Rough figures, taken from calculations and perturbed at random

Calculations on an empty Ge lattice site directly beside N occupying one Ge site in germanium with approximate HSE06 yield a binding energy with pair and constituents neutral of 1.93 eV.
Calculations on Sc at a site normally held by Si directly beside a single C interstitial in 4H-SiC (P63mc) with approximate HSE06 yield a binding energy for Sc_Si(-1) + C_i(+2) → Sc_Si–C_i(+1) of 1.56 eV.
Calculations on Sc on Hf's site next to Zr on Hf's site in monoclinic HfO2 with approximate HSE06 yield a binding energy associated with Sc_Hf(-1) + Zr_Hf(0) → Sc_Hf–Zr_Hf(-1) of -0.13 eV.
Calculations on a complex of substitutional Ge on the Y sublattice and N at an O site in cubic Y2O3 with approximate HSE06 yield an energy gain upon Ge_Y(+1) + N_O(-1) → Ge_Y–N_O(0) of 1.56 eV.
With approximate HSE06, we obtain for substitutional C on the Ga site in the first coordination shell of S occupying one N site in wurtzite GaN (P63mc) a fixed-charge binding energy (q = +1) of 1.15 eV.
Calculations on a complex of a Ga atom occupying a Cd site and a V_Te vacancy in zinc-blende CdTe with approximate HSE06 yield a E_B (neutral) of 0.62 eV.
Calculations on Sn on Ga's site next to Zn on Ga's site in crystalline InGaZnO4, with Ga and Zn ordered in rows with approximate HSE06 yield a pair binding energy for a Fermi level at mid-gap of 0.65 eV.
With approximate HSE06, we obtain for Ga on Al's site next to Li on Al's site in w-AlN a binding energy (attraction positive) for Ga_Al(0) + Li_Al(0) → Ga_Al–Li_Al(0) of -0.09 eV.
Calculations on one Si atom in place of a host Ge atom in the first coordination shell of Hf substituting for Ge in quartz-type GeO2 with approximate HSE06 yield a binding energy of the neutral pair of -0.4 eV.
With approximate HSE06, we obtain for F on the O sublattice adjacent to N substituting for O in alpha-quartz SiO2 (P3221) a Fermi-level-dependent binding energy at the conduction band's bottom of -0.42 eV.
Calculations on Hf on Al's site next to N on O's site in theta-Al2O3 with approximate HSE06 yield a binding energy of the -2 complex of -0.32 eV.
Calculations on the La_Hf-H_i complex in HfZrO4 (Pc) (an ordered alloy) with approximate HSE06 (remark: the host may rearrange around La_Hf–H_i(+2); the host may rearrange around La_Hf(+1)) yield an energy lowering upon pairing, La_Hf(+1) + H_i(+1) → La_Hf–H_i(+2) of -0.01 eV.
With approximate HSE06, we obtain for C at an As site paired with the B vacancy in zinc-blende BAs a fixed-charge binding energy (q = -2) of 0.31 eV.
Calculations on a single C atom replacing O as a nearest neighbour of Si occupying one Ga site in β-Ga2O3 with approximate HSE06 (remark: C_O–Si_Ga(+5) may not be converged) yield an association energy for C_O(+4) + Si_Ga(+1) → C_O–Si_Ga(+5) of -0.92 eV.
With approximate HSE06, we obtain for the H_i-H_i complex in bixbyite Sc2O3 a fixed-charge binding energy for H_i(-1) + H_i(-1) → H_i–H_i(-2) of -0.31 eV.
Calculations on C on O's site next to Ca on Zr's site in baddeleyite (ZrO2) with approximate HSE06 yield a fixed-charge binding energy (q = -1) of 1.02 eV.